Formula	Space group	Theory	Elastic tensor component C33 [GPa]
Sc2Ga2Hf	Fdd2	ML-DFT-r2SCAN	153
Si6AlN	R-3	ML-DFT-r2SCAN	213
CaCoGe2	P21/m	ML-DFT-r2SCAN	141
SrCoZrP2	I-4m2	ML-DFT-r2SCAN	90
Sb2GeSe3	Cmc21	ML-r²SCAN+rVV10 and r²SCAN	32
BaCoNb2O8	P31m	ML-r²SCAN+U	110
InPSe2S2	P-4	ML-r²SCAN+rVV10 and r²SCAN	33
CoY6Zn	P4/mmm	ML-DFT-r2SCAN	77
Ra2Pa3Te3As6N3	P4/nmm	ML-r²SCAN+rVV10	73
I3YTe4	Cmmm	ML-r²SCAN+rVV10	46
SrSc2Bi2Te	P-3m1	ML-DFT-r2SCAN	81
BiRhO4	C2/m	ML-DFT-r2SCAN	202
Rb2Li2SiO4	P-1	ML-DFT-r2SCAN	89
RbSr5Cl11	C2/m	ML-r²SCAN+rVV10	45
Mn2BiSbAs2Pt3O18	P21/c	ML-r²SCAN+U	280
TaMnFeCo3Ru6	P21/c	ML-DFT-r2SCAN	373
SnNbS2	P-6m2	ML-DFT-r2SCAN	173
Pt8SbP2	C2/m	ML-DFT-r2SCAN	265
MgP13H12S	P21212	ML-r²SCAN+rVV10	17
Sr5W2Ge	P2	ML-DFT-r2SCAN	49
Co2PdPt6	Fmmm	ML-DFT-r2SCAN	335
BaZn2BiAs	R-3c	ML-DFT-r2SCAN	81
Si4Ag3Te3Se12	P212121	ML-r²SCAN+rVV10	40
Mn2Pt5Ge	Cmmm	ML-DFT-r2SCAN	288